| Formula | Symmetry | Case | Method | Remark | Result |
|---|---|---|---|---|---|
| Ga<sub>3</sub>Be<sub>2</sub>Ge<sub>2</sub>P<sub>7</sub> | P6<sub>3</sub>mc, hexagonal | - | ML-r²SCAN+rVV10 | without LO-TO splitting | highest zone-center phonon 586 cm-1 |
| Rh<sub>5</sub>H<sub>6</sub>Au<sub>3</sub>P<sub>5</sub>N<sub>20</sub> | P2<sub>1</sub>, monoclinic | - | ML-DFT-HSE06 | - | estimated band gap 0.2 eV |
| Sr(111)/B-terminated AlB<sub>2</sub>(0001) interface | - | - | ML-r²SCAN+rVV10 | this method failed a lab check | work of separation 2.7 J/m² |
| PtSc<sub>3</sub>N | Pnma, orthorhombic | - | ML-DFT-r2SCAN | - | formation energy -1.5 eV/atom |
| Sr2Ga3Al | C2221 | (011) surface | ML-DFT-r2SCAN | - | work function 3.2 eV |
| SnCuAsS<sub>4</sub> | Imma, orthorhombic | - | ML-DFT-r2SCAN | - | electron effective mass 0.3 m_e |
| Sr<sub>4</sub>DyO<sub>10</sub>Ga<sub>3</sub> | Cm, monoclinic | - | ML-DFT-HSE06 | 4f levels left out | estimated band gap 4.8 eV |
| Hg<sub>17</sub>Mg<sub>18</sub>PbS<sub>36</sub> | C2, monoclinic | neutral vacancy on the mercury sublattice (VHg), Hg-rich | ML-DFT-r2SCAN | - | formation energy 1.2 eV |